A fitted model's guesses for possibly hypothetical materials (not calculations)

We ran ML-r2SCAN meta-GGA on La6Al4In2Pt in P-3 and found that its real part of the relative permittivity at 633 nm is -2.5.
We ran ML-HSE06+SOC on the CdSeTe (68.75% Te)/In0.75Al0.25As0.75Sb0.25 heterojunction on InAs0.5625P0.4375(110) and found that its predicted band gap of the second layer is 0.589 eV.
We ran ML-r2SCAN+rVV10 on As2Se14S9OF6 in P41212 and found that its energy offset between the first and second valence bands is 0.002 eV.
We ran ML-r2SCAN meta-GGA on La2NiSb10 in I4/mmm and found that its calculated density is 6.93 g/cm3.